Within ML-r²SCAN, largely disordered Zr3Rh on an a-HfO2 substrate (remark: a learned potential made the glass) is found to have an ideal work of separation with unrelaxed surfaces of 3.9 J m-2.

A-phase O2V(100) surface (P4/ncc, no. 130) was studied in ML-r2SCAN+U+rVV10, where its ionization energy equals 6.1 eV.

crystalline NbAlN2 on an a-ZrO2 substrate, with 7 interfacial O atoms per nm² was studied in ML-r²SCAN (remark: a learned potential made the glass; this method failed a lab check), where its EWF equals 4.4 eV.

The Bi(Na) defect in BiNaS2 (C2/c, no. 15) was studied in ML-r2SCAN with HSE06 band edges (remark: further charges may be stable), where its (+1/0) thermodynamic transition level above the valence band edge equals 1.5 eV.

SnZr4 (I4/m, no. 87) was studied in ML-r²SCAN, where its intrinsic resistivity at 300 K equals 73 μΩ-cm.

Within ML-r²SCAN, Lu and In on each other's sites in Lu3InSe3O3 (R-3) (charge: 0) is found to have a ΔE for site exchange of a nearby atom pair of 0.9 eV.

BaSnS3 (C2/c) was studied in ML-r2SCAN+rVV10, where its bulk modulus equals 38 GPa.

Within ML-r²SCAN, Cl4F17Nb2Tc2 (I213, no. 199) is found to have an average linear thermal expansion coefficient at 300 K of 25 10⁻⁶/K.